Neural-network predictions

ML-r²SCAN+rVV10 predicts that amorphous Ta79Y21 oxynitride with 46% N (remark: a learned potential made the glass) has a material density of 8.27 g cm⁻³. ML-r²SCAN gives Co87La10W3 glass (remark: a learned potential made the glass) a material density of 8.68 g cm⁻³.